Machine-learning estimates, not calculations

Crystal	Functional	Interface separation energy [J m-2]
Fd-3m SrPd2(100) on Pnma Ir2Si(001)	ML-estimated r2SCAN+rVV10	2.8